MgMn2SnO6 in P63 / ML-r2SCAN+U and HSE06 / maximum e_31,f: 0.50 C m⁻²